Machine-learning estimates, not calculations

Task: estimate the ML-estimated r²SCAN+rVV10 result for FeRh(100) deposited on LiZnN(100) (remark: this method failed a lab check: work of separation).
Answer: work of separation 2.93 J/m²

Task: estimate the ML-estimated r²SCAN+rVV10 result for ZrB₁₂(110) deposited on cubic ZnS(110) (remark: this method failed a lab check: work of separation).
Answer: work of separation 1.69 J/m²

Q: What does ML-estimated r²SCAN+rVV10 give for MoGe₂(100) deposited on CuSe₂(010)?
A: The work of separation is 1.36 J/m².

Q: What does ML-estimated r²SCAN+rVV10 give for the NbB(111)/Ni(001) interface (remark: this method has passed no lab check, and failed one on pairs that react)?
A: The work of separation is 4.59 J/m².

Task: estimate the ML-estimated r²SCAN+rVV10 result for W(110) on Ti-ended CaTiO3(010) (orthorhombic perovskite structure) (remark: this method failed a lab check: a work of adhesion's change between two substrates).
Answer: work of separation 2.67 J/m²

Q: What does ML-estimated r²SCAN+rVV10 give for PdSb₂(111) deposited on Sc₂C(0001)?
A: The work of separation is 2.59 J/m².

Q: What does ML-estimated r²SCAN+rVV10 give for NbAu₂(101̄0) deposited on Mg(101̄0)?
A: The work of separation is 2.7 J/m².

Task: estimate the ML-estimated r²SCAN+rVV10 result for P4/mbm Mo3B2(110) on P63/mmc Ru(0001).
Answer: work of separation 5.7 J/m²

Task: estimate the ML-estimated r²SCAN+rVV10 result for TiB(001) deposited on Er(0001).
Answer: work of separation 3.74 J/m²

Q: What does ML-estimated r²SCAN+rVV10 give for P4mm PbTiO3(210) on Pnma Ca2GeO4(100)?
A: The work of separation is 1.41 J/m².

Q: What does ML-estimated r²SCAN+rVV10 give for SrHg(110) deposited on YGe₃(010)?
A: The work of separation is 1.69 J/m².

Task: estimate the ML-estimated r²SCAN+rVV10 result for HgIn(011̄2) deposited on SrSb₂O₆(112̄0) (remark: this method failed a lab check: work of separation).
Answer: work of separation 1.16 J/m²

Q: What does ML-estimated r²SCAN+rVV10 give for Pm-3m RuAl(110) on Fm-3m Rh(100)?
A: The work of separation is 4.84 J/m².

Q: What does ML-estimated r²SCAN+rVV10 give for the YVO₄(110)/Mg(0001) interface (remark: this method failed a lab check: a work of adhesion's change between two substrates)?
A: The work of separation is 0.83 J/m².

Q: What does ML-estimated r²SCAN+rVV10 give for Pm-3m LaCd(110) on Cmcm ScGe2(021)?
A: The work of separation is 2.37 J/m².

Task: estimate the ML-estimated r²SCAN+rVV10 result for F-43m AlSb(110) on Pnnm OsAs2(010).
Answer: work of separation 1.08 J/m²

Task: estimate the ML-estimated r²SCAN+rVV10 result for Ni₂Ge(100) deposited on LiPb(101̄1).
Answer: work of separation 1.8 J/m²

Task: estimate the ML-estimated r²SCAN+rVV10 result for the HfSi(111)/Rh(001) interface (remark: this method has passed no lab check, and failed one on pairs that react).
Answer: work of separation 5.12 J/m²

Q: What does ML-estimated r²SCAN+rVV10 give for Fd-3m YPt2(100) on Pnma SrRuO3(010)?
A: The work of separation is 4.65 J/m².

Task: estimate the ML-estimated r²SCAN+rVV10 result for TiIr₃(110) deposited on MoSi₂(001).
Answer: work of separation 5.29 J/m²

Task: estimate the ML-estimated r²SCAN+rVV10 result for the TaN-terminated ε-TaN-type TaN(112̄1)/Sc(0001) interface (remark: this method has passed no lab check, and failed one on pairs that react).
Answer: work of separation 3.82 J/m²

Task: estimate the ML-estimated r²SCAN+rVV10 result for TiRu(111) deposited on Ti₆O(0001).
Answer: work of separation 5.05 J/m²

Q: What does ML-estimated r²SCAN+rVV10 give for MoP(0001) deposited on SrMg(100)?
A: The work of separation is 2.53 J/m².

Task: estimate the ML-estimated r²SCAN+rVV10 result for CuFeO₂(011̄2) deposited on ScNiBi(100).
Answer: work of separation 1.49 J/m²

Task: estimate the ML-estimated r²SCAN+rVV10 result for SrHg(100) deposited on TbAs(100).
Answer: work of separation 1.54 J/m²

Q: What does ML-estimated r²SCAN+rVV10 give for Cr₅B₃(001) deposited on Sr₂TiO₄(001) (remark: this method failed a lab check: work of separation)?
A: The work of separation is 1.7 J/m².

Q: What does ML-estimated r²SCAN+rVV10 give for ScNi₂(110) deposited on AgYTe₂(100) (remark: this method failed a lab check: work of separation)?
A: The work of separation is 2.01 J/m².

Q: What does ML-estimated r²SCAN+rVV10 give for NaHoS₂(101̄1) deposited on RbTmO₂(101̄4)?
A: The work of separation is 0.73 J/m².

Q: What does ML-estimated r²SCAN+rVV10 give for Zr₂InN(0001) deposited on Sb₂Se₃(100) (remark: this method failed a lab check: work of separation)?
A: The work of separation is 3.02 J/m².

Q: What does ML-estimated r²SCAN+rVV10 give for K(110) deposited on GaSe(0001) [P6₃/mmc] (remark: this method failed a lab check: work of separation)?
A: The work of separation is 0.51 J/m².

Q: What does ML-estimated r²SCAN+rVV10 give for P-31c Ti3O(10-10) on I4/mcm V5Si3(101)?
A: The work of separation is 4.35 J/m².

Q: What does ML-estimated r²SCAN+rVV10 give for Zr₅Ge₃(101̄0) deposited on NaI(110) (remark: this method failed a lab check: work of separation)?
A: The work of separation is 0.92 J/m².